Rough figures, taken from calculations and perturbed at random

alpha-Al2O3, single Hf atom replacing Al with F on the O sublattice as its nearest neighbour by approximate HSE06 → stabilization energy of the pair in F_O(+1) + Hf_Al(+1) → F_O–Hf_Al(+2) -0.32 eV
polar orthorhombic HfO2, Ti substituting for Hf with Sr substituting for Hf as its nearest neighbour by approximate HSE06 (remark: the host may rearrange around Sr_Hf–Ti_Hf(+2); the host may rearrange around Sr_Hf(+2)) → binding energy (positive if they attract) (Sr_Hf(+2) + Ti_Hf(0) → Sr_Hf–Ti_Hf(+2)) 0.69 eV
wurtzite AlN, Hf on Al's site next to interstitial H by approximate HSE06 → binding energy (attraction positive) for Hf_Al(0) + H_i(-1) → Hf_Al–H_i(-1) 0.81 eV
β-Si3N4 (P63/m), complex of O in place of one N atom and Si substituting for N by approximate HSE06 (remark: some electrons of O_N–Si_N(-4) may be the host's own; O_N–Si_N(-4) may not be converged; the host may rearrange around O_N(-3); some electrons of O_N(-3) may be the host's own) → pair binding energy at total charge -4 -0.17 eV
α-quartz SiO2, carbon at a silicon site beside a C_O substitution by approximate HSE06 → (+1/0) level measured from the valence band maximum 3.66 eV
β-Ga2O3, Si on Ga's site next to Sn on Ga's site by approximate HSE06 → binding energy (Fermi level at the host's own trapped hole's level) -0.48 eV
HfZrO4 (Pc), Al on Hf's site next to Al on Zr's site, an ordered alloy by approximate HSE06 → binding energy of the pair in charge state -2 -0.27 eV
2H-MoS2, N_S-Re_Mo pair by approximate HSE06 (remark: the donor level of Re_Mo is probably too deep) → E_B (neutral) 1.34 eV
wurtzite ZnO (P63mc), nearest-neighbor pair of substitutional Si on the Zn sublattice and Na substituting for Zn by approximate HSE06 (remark: a level of Na_Zn may be missing) → pair binding energy (Na_Zn(-1) + Si_Zn(+2) → Na_Zn–Si_Zn(+1)) 1.05 eV
wurtzite GaN, Fe on Ga's site next to P on N's site by approximate HSE06 → binding energy (attraction positive) for Fe_Ga(-1) + P_N(0) → Fe_Ga–P_N(-1) 0.13 eV
silicon, nearest-neighbor pair of interstitial Ni and an As_Si substitution by approximate HSE06 → binding energy (positive if they attract) (As_Si(+1) + Ni_i(0) → As_Si–Ni_i(+1)) -0.45 eV
bixbyite Y2O3, Si on Y's site next to a vacancy of Y by approximate HSE06 → pair binding energy at total charge -2 1.04 eV
diamond, first-neighbour pair formed by one O atom in place of a host C atom and one Be atom in place of a host C atom by approximate HSE06 → pair binding energy (Be_C(-1) + O_C(+1) → Be_C–O_C(0)) 5.72 eV
rutile TiO2, nearest-neighbor pair of a Nb_Ti substitution and a F_O substitution by approximate HSE06 (remark: sensitive to the host's soft mode) → binding energy (positive if they attract) (F_O(0) + Nb_Ti(0) → F_O–Nb_Ti(0)) -0.18 eV
4H-SiC (P63mc), vacancy of C next to a vacancy of Si by approximate HSE06 (remark: v_Si can rearrange into a lower defect) → neutral-state association energy 3.96 eV
A-La2O3, single Si atom replacing La and substitutional Ge on the La site on neighbouring sites by approximate HSE06 (remark: some electrons of Ge_La–Si_La(-4) may be the host's own; Ge_La–Si_La(-4) may not be converged; the host may rearrange around Ge_La–Si_La(-4)) → binding energy of the complex formed via Ge_La(-3) + Si_La(-1) → Ge_La–Si_La(-4) -0.3 eV